Approximate values from a learned model for real and hypothetical materials (not simulated directly).

At the ML-r²SCAN level, Au7Ni5Pt4 (No. 74) shows an absorption cross section per particle volume (C_abs/V) for a small sphere immersed in water, 400 to 700 nm of 17.4 μm²/μm³. According to ML-r²SCAN, Ga3GePt2Y2 (No. 35) has an absorption cross section per particle volume (C_abs/V) for a small sphere immersed in water, 400 to 700 nm of 14.6 μm²/μm³. According to ML-r²SCAN, Ca4PdPt3 (No. 123) has an absorption cross section per particle volume (C_abs/V) for a small sphere immersed in water, 400 to 700 nm of 31.6 μm²/μm³. At the ML-r²SCAN level, B2In4Pd15SbTi3 (No. 189) shows an absorption cross section per particle volume (C_abs/V) for a small sphere immersed in water, 400 to 700 nm of 14.8 μm²/μm³. At the ML-r²SCAN level, Ge4PdRu (No. 216) shows an absorption cross section per particle volume (C_abs/V) for a small sphere immersed in water, 400 to 700 nm of 12.4 μm²/μm³. At the ML-r²SCAN level, B2Os2Tb (No. 70) shows an absorption cross section per particle volume (C_abs/V) for a small sphere immersed in water, 400 to 700 nm of 12.6 μm²/μm³. At the ML-r²SCAN level, CeGe2In2 (No. 129) shows an absorption cross section per particle volume (C_abs/V) for a small sphere immersed in water, 400 to 700 nm of 11.7 μm²/μm³. At the ML-r2SCAN+rVV10 level, Pd8RuTe12 (No. 77) shows an absorption cross section per particle volume (C_abs/V) for a small sphere immersed in water, 400 to 700 nm of 19.5 μm²/μm³. According to ML-r²SCAN, Ni2P2Sr (No. 70) has an absorption cross section per particle volume (C_abs/V) for a small sphere immersed in water, 400 to 700 nm of 27.2 μm²/μm³. According to ML-r²SCAN, Co2CuTa (No. 123) has an absorption cross section per particle volume (C_abs/V) for a small sphere immersed in water, 400 to 700 nm of 7.69 μm²/μm³. According to ML-r²SCAN, MgPd9Sb2 (No. 123) has an absorption cross section per particle volume (C_abs/V) for a small sphere immersed in water, 400 to 700 nm of 13.0 μm²/μm³. According to ML-r²SCAN, As8Ni3Zr4 (No. 129) has an absorption cross section per particle volume (C_abs/V) for a small sphere immersed in water, 400 to 700 nm of 14.5 μm²/μm³. At the ML-r²SCAN level, In3OSi3Zr8 (No. 166) shows an absorption cross section per particle volume (C_abs/V) for a small sphere immersed in water, 400 to 700 nm of 14.1 μm²/μm³. According to ML-r²SCAN, Be2Mg12ReSn9 (No. 123) has an absorption cross section per particle volume (C_abs/V) for a small sphere immersed in water, 400 to 700 nm of 9.6 μm²/μm³. At the ML-r2SCAN+rVV10 level, AuP2PdSr2 (No. 187) shows an absorption cross section per particle volume (C_abs/V) for a small sphere immersed in water, 400 to 700 nm of 16.9 μm²/μm³. According to ML-r²SCAN, LaMnSn2 (Cmcm) has an absorption cross section per particle volume (C_abs/V) for a small sphere immersed in water, 400 to 700 nm of 14.8 μm²/μm³.